Learned estimates of DFT results for known or invented materials

Compound, Symmetry, Method, Remark, Result
non-crystalline (Nb₂O₅)₀.₃₄₃(SiO₂)₀.₃₈₈(Al₂O₃)₀.₁₄₉(SrO)₀.₁₁₉, -, ML-r²SCAN+rVV10, a learned potential made the glass, E-modulus 70 GPa
Rh₇F₂Sn, I4/mmm, ML-r2SCAN, -, formation energy -0.36 eV per atom